Values estimated by a neural network for possibly hypothetical materials.

Compound & Space group & System & Method & Remark & Result \\
\hline
Y2Si2O7 & P21/m & C on O's site & ML-HSE06 & further charges may be stable & acceptor level (0/-) above Ev 3.58 eV \\
NaBaGe & Cmcm & - & ML-r²SCAN & - & unscreened plasma frequency 2.27 eV \\
Zn(0001) coating on Nb2O5(110) & - & - & ML-r2SCAN+rVV10 & this method failed a lab check & W_sep 0.64 J/m^2 \\
WOsI4 & Cmc21 & (111) surface & ML-r²SCAN & - & surface energy σ 0.07 J/m^2 \\
SmPaNbCuO7 & Cmm2 & - & ML-r²SCAN & without LO-TO splitting & highest optical phonon frequency at Γ 786 cm⁻¹ \\
Ca6HfO8 & Fm-3m & niobium incorporated on the hafnium sublattice & ML-HSE06 & further charges may be stable & donor level (+/0) above Ev 4.35 eV \\
Sc3Mn4GaSeN3 & Pm-3m & - & ML-r²SCAN & - & B0 119 GPa \\
Li3BiO3 & P3 & migration of the oxygen vacancy, ion charge: -2, path: the easiest & ML-r2SCAN on a learned potential's paths & - & migration barrier 0.73 eV \\
BaCdGe & P-6m2 & - & ML-HSE06 & - & predicted band gap 0.00 eV \\
Pnma SrCaSi(001) on Cm AlGa3N4(010) [wurtzite (11-20)] & - & - & ML-r2SCAN+rVV10 & this method failed a lab check & W_sep 1.48 J/m^2 \\
CuZn3InS5 & P1 & aluminum incorporated on the zinc sublattice & ML-HSE06 & further charges may be stable & donor level (+/0) above Ev 2.17 eV \\
bilayer Ti5P2Te4 & - & - & ML-r2SCAN+rVV10 & this method failed a lab check & work of separation W_sep 0.379 J/m^2 \\
TaPd3 on Si(001), with segregated W & - & - & ML-r2SCAN with HSE06 band edges & this method failed a lab check & n-type SBH 0.59 eV \\
Ca8CuBi2SN3 & Fm-3m & - & ML-r2SCAN+rVV10 & - & B0 61 GPa \\
hafnium (Hf) & P6_3/mmc & Mn at infinite dilution & ML-r²SCAN & - & solution enthalpy referenced to the pure solute element 0.42 eV \\
YScPd4Ge2Si2 & P4/mmm & - & ML-r²SCAN & - & predicted band gap 0.00 eV \\
Cs3CePu2S6 & C2/m & - & ML-HSE06 & - & predicted band gap 2.46 eV \\
La4Ga2O9 & P321 & - & ML-r²SCAN & - & effective mass of holes 6.7 m0 \\
amorphous SiCaZrOx (Si:Ca:Zr = 66:28:6) & - & - & ML-r²SCAN & a learned potential made the glass & static dielectric constant 7.13 \\
Sb(0001) on AlPO4(10−12) (berlinite structure) & - & - & ML-r2SCAN+rVV10 with HSE06 band edges & - & n-type SBH 2.64 eV \\
amorphous Hf-Si-Pb-O-N (cation ratio Hf:Si:Pb = 62:19:19, N/(N+O) = 0.44) & - & - & ML-r2SCAN with HSE06's shift & a learned potential made the glass; this method failed a lab check & predicted Eg (Tauc) 3.21 eV \\
Zr6Zn4Si5(010) surface & Pc & - & ML-r²SCAN & - & workfunction 4.20 eV \\
tetragonal MgTa2O6(100)/monoclinic As2Se3(010) stack & - & - & ML-r2SCAN+rVV10 with HSE06 band edges & - & valence-band offset (film minus the substrate) -2.84 eV \\
CsNbB2O6 & Pmn2_1 & - & ML-r²SCAN & - & predicted band gap 3.80 eV \\